Approximate values from a learned model for known or invented materials (not simulated directly)

With ML-r2SCAN+rVV10 with HSE06 band edges, we obtain for TaON(111̄) with a C-type Pr₂O₃(110) overlayer (remark: 4f levels left out) a valence band discontinuity ΔEv (positive if higher in the film) of -0.6 eV.
With ML-r2SCAN+rVV10 with HSE06 band edges, we obtain for CdTe(111)B with a ThO₂(111) overlayer a valence band discontinuity ΔEv (positive if higher in the film) of -2.2 eV.
Calculations on AlP(110) with a CaO₂(001) overlayer with ML-r2SCAN+rVV10 with HSE06 band edges yield a valence band discontinuity ΔEv (positive if higher in the film) of -0.8 eV.
With ML-r2SCAN+rVV10 with HSE06 band edges, we obtain for Th₃P₄(100) with a PbS(100) overlayer a valence band discontinuity ΔEv (positive if higher in the film) of -0.1 eV.
Calculations on SiC(110) [F4̄3m] with a MgSc₂S₄(110) overlayer with ML-r2SCAN+rVV10 with HSE06 band edges yield a valence band discontinuity ΔEv (positive if higher in the film) of -0.3 eV.
With ML-r2SCAN+rVV10 with HSE06 band edges, we obtain for CuAlS₂(101) with an InGaO₃(101̄2) overlayer a valence band discontinuity ΔEv (positive if higher in the film) of -2.7 eV.
With ML-r2SCAN+rVV10 with HSE06 band edges, we obtain for ScAlN₂(010) [wurtzite (10-10)] with an InBr(111) overlayer a valence band discontinuity ΔEv (positive if higher in the film) of 1.4 eV.
Calculations on I-42d AgAlSe2(101) on Fd-3m CoAl2O4(110), fit 2 with ML-r2SCAN+rVV10 with HSE06 band edges yield a valence band discontinuity ΔEv (positive if higher in the film) of 1.3 eV.